The (0001) surface of HoSbTe3 in R3m was studied in an ML model of the study of adsorption in HSE06+D4 (starting from r2SCAN+rVV10's structures), where its ΔE_ads of H (HSE06-D4) equals 1.34 eV.

triclinic SnAg6Rb6Ge2S12 in P-1, triclinic was studied in ML-r2SCAN, where its ε_s equals 9.4.